# ML estimates for possibly hypothetical materials (not simulated directly)

[ML-r2SCAN+rVV10 with HSE06 band edges] strontium monosulfide [P63mc], native S interstitial (S_i), in the growth limit that most favours this defect (remark: further charges may be stable): formation energy in the +1 charge state with the Fermi level at the valence band maximum = 0.66 eV
[ML-DFT-r2SCAN] ordered SrIn0.5Ga1.5Al2 [P-4m2]: minimum plasma frequency = 1.72 eV
[ML-DFT-r2SCAN] Ca5Mg2Cu4Si2Au4 [C2/m]: Im ε_inter at ħω = 0.5 eV = 67
[ML-DFT-r2SCAN] SrCoNi [Imma]: spin polarisation at the Fermi level = -44 %
[ML-DFT-r2SCAN] Ba2Sn14Ge15Au7 [C2/m]: volume-normalized absorption cross section of a small nanosphere in water (400–700 nm) = 10.5 μm²/μm³
[ML-DFT-r2SCAN] LaAgSn [P63mc]: maximum plasma frequency = 1.10 eV
[ML-DFT-r2SCAN] spinel CuIn5S8: maximum thickness-mode electromechanical coupling coefficient k_t² = 0.02 %
[ML-DFT-r2SCAN] Rb2MgC [P-6m2]: mass density = 2.20 g cm⁻³